LaInO3/PbGeO3 heterojunction, strained to NdScO3 (001) | an ML model of a dielectric-dependent hybrid+SOC (remark: this method failed a lab check) | band offset CBM(PbGeO3) − CBM(LaInO3): -3.2 eV
β-(AlxGa1−x)2O3 (x = 0.75)/β-Al0.25In0.25Ga1.5O3 heterojunction, strained to β-Ga2O3 (−201) | an ML model of a dielectric-dependent hybrid+SOC (remark: this method failed a lab check) | band offset VBM(β-Al1.5Ga0.5O3) − VBM(β-Al0.25In0.25Ga1.5O3): -0.5 eV